Learned estimates of DFT results for real and hypothetical materials

When a film of RbHoS₂ (0001) [R3̄m] on La₂Si₂O₇ (001) [P2₁/c] is calculated with ML-r²SCAN+rVV10 with HSE06 band edges (remark: 4f levels left out), the valence band offset of the film with respect to the substrate is 4.04 eV.

We ran ML-r²SCAN+rVV10 with HSE06 band edges on Fe on the Sb site in hexagonal indium monoantimonide (space group P6₃mc) (in the growth that favours it most) (remark: further charges may be stable) and found that its defect formation energy with EF halfway between the VBM and CBM is 1.91 eV.

We ran ML-r²SCAN+rVV10 with HSE06 band edges on a film of Ca (111) [Fm3̄m] on Al₂O₃ (0001) [R3̄c], coincidence cell 3 (remark: this method failed a lab check) and found that its electron injection barrier is 2.78 eV.

We ran ML-HSE06 on a learned potential's paths on Hf vacancy migration in trigonal K₂HfP₂O₈ (space group P3̄) (ion charge: 2, path: the easiest) and found that its migration energy ΔEm is 2.45 eV.

When orthorhombic TlMgBa₃ (space group Cmcm) is calculated with ML-r²SCAN+rVV10, the plasma energy is 2.17 eV.

When a Ba antisite on the La site in tetragonal La₈RaBa₃O₁₆ (space group I4̄c2) is calculated with ML-r²SCAN with HSE06 band edges (remark: further charges may be stable), the acceptor ionization energy (-1/0) is 0.81 eV.

When Zr deposited on AlGaN₂ (101̄0) is calculated with ML-r2SCAN, the interfacial energy σ is -2.24 J m-2.

When a film of CuTe (001) [Pmmn] on Lu₂Si₂O₇ (110) [C2/m] is calculated with ML-r²SCAN+rVV10 with HSE06 band edges (remark: this method failed a lab check), the electron injection barrier is 3.55 eV.